| formula | space group | functional | mean atomic volume [Å3/atom] |
|---|---|---|---|
| hexagonal Ge₄Ta₃O₁₂ | P6₃mc, no. 186 | ML-r²SCAN | 14 |
| monoclinic Ba₁₀TiB₅N₁₂ | C2/m, no. 12 | ML-r2SCAN+rVV10 | 20 |